Estimated by a model fitted to DFT

Crystal	Symmetry	Case	Functional	Result
HfZrO4	Pc	1NN complex of Fe on the Hf sublattice with the Ga_Zr substitutional defect, an ordered alloy	ML-predicted HSE06	binding energy (positive if they attract) (between neutral defects) 0.47 eV
α-Al2O3	R-3c	interstitial F atom and an interstitial Cu atom on neighbouring sites	estimated HSE06	pair binding energy for a Fermi level at mid-gap 0.82 eV